Rough figures, taken from calculations and perturbed at random.

The predicted unrelaxed interfacial separation energy per unit area for MoTl on amorphous ZrO2 (remark: a learned potential made the glass), using approximate DFT-r2SCAN, is 0.59 J/m2.
Density functional theory with approximate DFT-HSE06 puts the migration barrier within the (0 0 1) plane for diffusion of the O_{S}-V_{S} complex in MoS2 (molybdenum(IV) sulfide) (P63/mmc, bulk 2H, q=0) (remark: At the highest saddle the closed shell isn't the lowest electronic state; If the spin changes on the way, to 2 unpaired electrons, the barrier in r2SCAN could be as low as 2.74 eV; If the spin changes on the way, to 2 unpaired electrons, the barrier in HSE06 could be as low as 2.54 eV) at about 2.78 eV.
If you need the upper-bound estimate of the three-dimensional migration energy barrier for diffusion of the Y_{Ti}-V_{Ti} complex in TiO2 (titania) (I41/amd, anatase, q=-5) (remark: The guest and the vacancy have formal charges of one sign, so they may repel, and be kept together only by the definition), approximate DFT-r2SCAN gives about 2.8 eV.
Modelling a vertical W0.25Mo0.75Se2/MoTe2 heterostructure of monolayers with approximate r2SCAN+rVV10 with HSE06 band edges, one finds that the conduction band lineup (Mo0.75W0.25Se2 measured from MoTe2) is about 0.1 eV.
We consider a chlorine–aluminum defect pair (Cl_{O}–Al_{Zr}) in monoclinic zirconium oxide (remark: the host may rearrange around Al_Zr–Cl_O(+4); the host may rearrange around Al_Zr(+1); the host may rearrange around Cl_O(+3)), for which the approximate PBE0 pairing energy for Al_{Zr}^+ + Cl_{O}^3+ → (Al_{Zr}–Cl_{O})^4+ (energy released on pairing) is 2.11 eV.
For F on O's site next to Si on Ge's site in α-quartz GeO2 (P3121), the approximate DFT-HSE06 pairing energy for neutral defects (energy released on pairing) is about -0.05 eV.
Checked the approximate DFT-r2SCAN E_seg,min for the Pt host with Ta solute at T = 500 K and got about 0.06 eV.
Approximate DFT-r2SCAN predicts the activation energy of the diffusion coefficient for diffusion of the Ni_{Pt}-V_{Pt} complex in Pt (platinum) (Fm-3m, fcc) to be 1.9 eV.
Question: For a vertical SnS2/BiI3 heterostructure of monolayers (remark: this method failed a lab check: barrier for holes), what is the valence band lineup (BiI3 measured from SnS2) in approximate r2SCAN+rVV10 with HSE06 band edges? Answer: 0.3 eV.
Question: For Ni_{i} migration in TiO2 (titania) (P42/mnm, rutile, q=+2, unpaired electrons: 2) (remark: By the program's test, r2SCAN's top is a crossing of two electronic states, and not a smooth saddle), what is the upper-bound estimate of the three-dimensional migration energy barrier in approximate DFT-r2SCAN? Answer: about 1.55 eV.
The short answer is that the approximate DFT-r2SCAN interface segregation energy with respect to a bulk-like site in Si0.75Ge0.25 for Tl in place of Ge or Si at the interface of Si0.75Ge0.25 on Si(110) (1.19×10¹⁴ per cm²) (remark: the alloy is an ordered stand-in) is about 0.07 eV.
The pairing energy for Fermi level in the middle of the gap (energy released on pairing) for In on Cd's site next to a vacancy of Cd in zinc-blende CdTe (F-43m), according to approximate DFT-HSE06, is 0.97 eV.
Modelling a nitrogen–gallium defect pair (N_{O}–Ga_{Zr}) in m-zirconium oxide (remark: the host may rearrange around N_O(+3)) with approximate DFT-HSE06, one finds that the pairing energy for Ga_{Zr}^- + N_{O}^3+ → (Ga_{Zr}–N_{O})^2+ (energy released on pairing) is about 2.76 eV.
The approximate DFT-r2SCAN prediction for the energy at the substitutional site in the third Si atomic layer relative to the main interface site of Bi in place of Ge or Si at the interface of Ge on Si(111) (1.95×10¹⁴ per cm²) is about 0.03 eV.
The approximate DFT-r2SCAN three-dimensional migration energy for O_{i} migration in Ge (germanium) (Fd-3m, diamond-cubic, q=0) (remark: At the highest saddle the closed shell isn't the lowest electronic state) is 2.6 eV.
For an arsenic–arsenic defect pair (As_{C}–As_{C}) in C (carbon) (Fd-3m) (remark: As_C–As_C(0) has rearranged away from the named sites; the host may rearrange around As_C–As_C(0); As_C–As_C(0) may not be converged), the approximate DFT-HSE06 pairing energy for neutral defects (energy released on pairing) is about 1.0 eV.
